Machine-learning estimates for known or invented materials (not calculations):

When amorphous Al58Si26La16 oxide is calculated with ML-HSE06 (remark: a learned potential made the glass), the predicted electronic gap counting tail states is 5.5 eV.
When Sc3MnIn6GaIr2 [P4/mmm] is calculated with ML-r2SCAN, the electron-phonon resistivity at 300 K is 36 μΩ·cm.
We ran ML-r2SCAN on Cd2SnSe4 [I-42m] and found that its static relative permittivity is 10.
We ran ML-r2SCAN+rVV10 with HSE06 band edges on the interface between Co(0001) and Y2Si2O7(111) and found that its n-type Schottky barrier height is 2.5 eV.